# A fitted model's guesses

ML-DFT-r2SCAN run on orthorhombic Cs₃La₅ScAg₇ in No. 71 finished: shear elastic modulus = 8.8 GPa
ML-DFT-HSE06 run on (0001)-oriented rhombohedral Ta₂Te₂O₉ surface in No. 160, from the bulk band edges finished: ionization energy = 6.98 eV
ML-DFT-r2SCAN run on Fe-doped Pt at 450 K finished: free energy change per solute atom on segregation from the bulk to grain boundaries = 0.07 eV
ML-DFT-HSE06 run on monoclinic Nb₂PdY₆ in No. 14 finished: estimated E_gap = 0.00 eV
ML-DFT-r2SCAN run on monoclinic Ca₅AsPo₄O₁₅ in No. 12 finished: formation energy from the elements = -1.94 eV atom⁻¹
ML-PBEsol+U run on triclinic Mn₂FeWO₆ in No. 1 finished: optical permittivity ε_opt = 6.04
ML-r2SCAN+rVV10 run on Ga2Te2S in Imm2, (100) surface finished: ionization energy = 5.92 eV
ML-r2SCAN+rVV10 run on (010)-oriented triclinic NiV₁₁O₁₈ surface in No. 1 finished: surface formation energy = 1.63 J m⁻²